Surrogate-model predictions

[surrogate hybrid DFT (HSE06)] monoclinic HfO2 (space group P21/c), interstitial Cu next to interstitial K: binding energy (positive if they attract) (between neutral defects) = 1.47 eV
[ML-hybrid DFT (HSE06)] beta-gallium sesquioxide, gallium vacancy adjacent to sodium at an interstitial site: binding energy (positive if they attract) (v_Ga(-2) + Na_i(+1) → v_Ga–Na_i(-1)) = 2.32 eV
[estimated hybrid DFT (HSE06)] wurtzite GaN (space group P63mc), Zn on Ga's site next to interstitial O: binding energy (positive if they attract) (Fermi level at mid-gap) = 0.16 eV
[ML-estimated hybrid DFT (HSE06)] zinc-blende carborundum, chlorine at the carbon position adjacent to phosphorus at the silicon position: binding energy (positive if they attract) (Cl_C(+1) + P_Si(+1) + e⁻ → Cl_C–P_Si(+1)) = 0.79 eV
[ML-estimated hybrid DFT (HSE06)] wurtzite aluminium nitride (space group P63mc, #186), phosphorus at the nitrogen position adjacent to yttrium at the aluminum position: binding energy (positive if they attract) (between neutral defects) = -0.26 eV
[ML-hybrid DFT (HSE06)] corundum (aluminum(III) oxide), fluorine at the oxygen position adjacent to tellurium at the oxygen position: binding energy (positive if they attract) (F_O(+1) + Te_O(0) → F_O–Te_O(+1)) = 0.47 eV
[surrogate hybrid DFT (HSE06)] α-quartz silicon(IV) oxide (space group P3221, #154), magnesium at the silicon position adjacent to niobium at the silicon position: binding energy (positive if they attract) (Mg_Si(-1) + Nb_Si(+1) → Mg_Si–Nb_Si(0)) = 1.81 eV
[ML-hybrid DFT (HSE06)] bixbyite In2O3 (space group Ia-3), Ca on In's site next to Ti on In's site: binding energy (positive if they attract) (between neutral defects) = 2.56 eV